Estimates for ideal, clean interfaces

[surrogate r2SCAN+rVV10] YGe3(010)/neodymium diselenide (100) junction (remark: this method failed a lab check: work of separation): work of separation = 1.45 J/m²
[surrogate r2SCAN+rVV10] PmPo(100)/cobalt distannide (110) junction: work of separation = 1.3 J/m²
[surrogate r2SCAN+rVV10] platinum monogermanide (001)/dinickel silicide (100) junction: work of separation = 2.82 J/m²
[surrogate r2SCAN+rVV10] gold(111)/tantalum monoboride (010) junction: work of separation = 3.83 J/m²
[surrogate r2SCAN+rVV10] thallium(0001) on a W-terminated ditungsten boride (001) substrate (remark: this method has passed no lab check, and failed one on pairs that react): work of separation = 2.21 J/m²
[surrogate r2SCAN+rVV10] magnesium(10-10)/Hf2Ge(112) junction: work of separation = 2.39 J/m²
[surrogate r2SCAN+rVV10] osmium(0001) on a ditantalum silicide (101) substrate (remark: this method has passed no lab check, and failed one on pairs that react): work of separation = 5.42 J/m²
[surrogate r2SCAN+rVV10] Ni3Sn4(100)/CaZn2As2(10-11) junction (remark: this method failed a lab check: work of separation): work of separation = 1.5 J/m²